{"formula": "Li2MgBeP2", "sg": "P-4m2, #115", "xc": "ML-r²SCAN+rVV10", "cohesive energy [eV atom⁻¹]": 3.39}
{"formula": "AlNiNbO5", "sg": "C2/c", "xc": "ML-r2SCAN meta-GGA", "cohesive energy [eV atom⁻¹]": 6.14}
{"formula": "RuRh3Zn2", "sg": "P4/mmm, #123", "xc": "ML-r2SCAN meta-GGA", "cohesive energy [eV atom⁻¹]": 4.46}
{"formula": "HfTiZn2", "sg": "P4/nmm", "xc": "ML-r2SCAN meta-GGA", "cohesive energy [eV atom⁻¹]": 3.73}
{"formula": "BaPd2SnP", "sg": "P4/nmm, #129", "xc": "ML-r2SCAN meta-GGA", "cohesive energy [eV atom⁻¹]": 4.16}
{"formula": "Ba2Zn3CuAg2Ge2", "sg": "Cm, #8", "xc": "ML-r2SCAN meta-GGA", "cohesive energy [eV atom⁻¹]": 2.84}
{"formula": "Au8GeSb2", "sg": "C2/m, #12", "xc": "ML-r2SCAN meta-GGA", "cohesive energy [eV atom⁻¹]": 3.26}
{"formula": "PrNdTaAg2SbO2", "sg": "I-4m2", "xc": "ML-r2SCAN meta-GGA", "cohesive energy [eV atom⁻¹]": 5.39}
{"formula": "Ir2Ga", "sg": "Pbam", "xc": "ML-r2SCAN meta-GGA", "cohesive energy [eV atom⁻¹]": 5.94}
{"formula": "PdPt2Cu3Ag12P18", "sg": "P-6m2", "xc": "ML-r2SCAN meta-GGA", "cohesive energy [eV atom⁻¹]": 3.43}
{"formula": "Ca4CuSn2", "sg": "R-3m, #166", "xc": "ML-r2SCAN meta-GGA", "cohesive energy [eV atom⁻¹]": 3.20}
{"formula": "CaTiCdTe2O9", "sg": "P-1, #2", "xc": "ML-r2SCAN meta-GGA", "cohesive energy [eV atom⁻¹]": 4.65}